Compound	Symmetry	System	Functional	Remark	(0/-) CTL above the VBM [eV]
Ga2SiSe	I-42d, tetragonal	As on the Si site (AsSi)	ML-HSE06 hybrid DFT	further charges may be stable	1.64
stillwellite-type LaSiBO5	P31, trigonal	C on the O site (CO)	ML-DD-RSH-CAM	further charges may be stable	4.21
Zn2MoO4	C2/c, monoclinic	Mo-on-Zn antisite (MoZn)	ML-HSE06 hybrid DFT	further charges may be stable	1.36
Sn2S3	Pnma	N on S's site	ML-r2SCAN+rVV10 with HSE06 band edges	further charges may be stable	0.29
CdIn2Se2O2	P1, triclinic	Cl on the O site (ClO)	ML-DD-RSH-CAM	further charges may be stable	2.12
RhSnTe	Pbca, orthorhombic	H at an interstitial site (H(i))	ML-DD-RSH-CAM	further charges may be stable	0.50
Sr2MgTeO6	C2/m, monoclinic	Br on the O site (BrO)	ML-HSE06 hybrid DFT	further charges may be stable	3.74
SiS2	P42/nmc, tetragonal	B on the Si site (BSi)	ML-r2SCAN+rVV10 with HSE06 band edges	further charges may be stable	0.86
RuSi4P4	P1, triclinic	C on the P site (CP)	ML-r2SCAN with HSE06 band edges	further charges may be stable	0.23
BaGa2Si2O8	C2/c	Fe on Ga's site	ML-r2SCAN with HSE06 band edges	further charges may be stable	4.63
Zn7P10	Fdd2, orthorhombic	Si on the P site (SiP)	ML-r2SCAN with HSE06 band edges	further charges may be stable	0.43
Ca2Ge3O8	C2/m, monoclinic	Fe on the Ca site (FeCa)	ML-DD-RSH-CAM	further charges may be stable	6.26
Li2(OH)Cl	P-1, triclinic	Cl self-interstitial (Cl(i))	ML-HSE06 hybrid DFT	further charges may be stable	2.40
BeSnAs2	I-42d, tetragonal	Mn on the Sn site (MnSn)	ML-r2SCAN with HSE06 band edges	further charges may be stable	0.26
Ca3Al3NbSi2O14	P321	W on Nb's site	ML-HSE06 hybrid DFT	further charges may be stable	4.83
BaZr(PO4)2	P4/nbm, tetragonal	Al on the Zr site (AlZr)	ML-HSE06 hybrid DFT	further charges may be stable	0.99
NiTi7O16	P-1, triclinic	N on the O site (NO)	ML-HSE06 hybrid DFT	further charges may be stable	1.67
LaInO3	Pnma, orthorhombic	Te on the O site (TeO)	ML-HSE06 hybrid DFT	further charges may be stable	4.02
W3Te2Se4	P-6m2, hexagonal	N on the Te site (NTe)	ML-r2SCAN+rVV10 with HSE06 band edges	further charges may be stable	0.56
Zr2SnS6	C2/m, monoclinic	Sn-on-Zr antisite (SnZr)	ML-HSE06 hybrid DFT	further charges may be stable	1.58
NaLi3SiO4	I41/a, tetragonal	N on the O site (NO)	ML-r2SCAN with HSE06 band edges	further charges may be stable	3.20
CaSiO3	C2/c, monoclinic	Sn on the Ca site (SnCa)	ML-DD-RSH-CAM	further charges may be stable	7.63
BeSiAsP	Cc, monoclinic	Li on the Be site (LiBe)	ML-r2SCAN with HSE06 band edges	further charges may be stable	0.06
C13H15Fe2O6PS2	P-1, triclinic	Cr on the C site (CrC)	ML-HSE06 hybrid DFT	further charges may be stable	2.58
Ba4Hf3O10	I4/mmm, tetragonal	Nb on the Hf site (NbHf)	ML-HSE06 hybrid DFT	further charges may be stable	4.47
GaAl2N3	Cm, monoclinic	C on the N site (CN)	ML-HSE06 hybrid DFT	further charges may be stable	1.43
YCr3(BO3)4	R32	Si on Cr's site	ML-DD-RSH-CAM	further charges may be stable	6.18
AcBO3	P21/m, monoclinic	Ce on the B site (CeB)	ML-r2SCAN with HSE06 band edges	further charges may be stable	4.50
Sr3InAs3	Pnma, orthorhombic	C on the As site (CAs)	ML-HSE06 hybrid DFT	further charges may be stable	0.35
Li2ZnS2	P3m1, trigonal	Li-on-S antisite (LiS)	ML-HSE06 hybrid DFT	further charges may be stable	2.84
BaBi2O4	C2/m, monoclinic	Ni on the Bi site (NiBi)	ML-HSE06 hybrid DFT	further charges may be stable	1.65
Cu2BeSiTe4	I-42m, tetragonal	Al on the Be site (AlBe)	ML-HSE06 hybrid DFT	further charges may be stable	0.95